Estimates, from a fitted model

For each compound: ML-estimated band gap [eV]; ML-estimated linear expansion coefficient [10⁻⁶/K]; ML-estimated formation energy [eV atom⁻¹]; ML-estimated ion-clamped dielectric constant
VCoPO5 (P2_1/c, no. 14) | 1.98 8.0 -2.31 3.57
Ho2Hf0.7Mn0.3S5 | 1.62 10.6 -2.06 7.3
AgIn3Sb2Te2 | 0.28 6.7 -0.23 11.4
La2In0.3036Ga0.0264SbS5 | 1.81 13.2 -1.64 7.6
Pt1.007S0.6Se1.4 | 0.83 10.1 -0.37 16.8
Ir0.97Rh0.03Sb2 | 0.71 7.9 -0.41 22.4
tristrontium diantimonide (Sr3Sb2) | 1.20 17.9 -1.14 9.0
Bi0.1Sb1.9O3 | 3.10 13.3 -1.43 5.1
K2Ti2MnS6 | 1.00 21.1 -1.46 6.5
Bi2S0.09Se2.91 | 0.48 15.3 -0.29 20.5
Fe0.98Ga0.02Mn1.9O4 | 1.67 9.1 -1.93 5.5
LiK3RhSe4 (P-43m, no. 215) | 1.08 28.9 -1.02 4.81
Al0.52Bi1.48O3 | 3.07 10.1 -1.78 5.4
RbP2I3O13 | 4.02 25.0 -1.24 3.42
TlAsP2Se6 | 1.80 18.3 -0.23 8.2
Rb4BeSi3As6 | 1.59 21.9 -0.49 6.2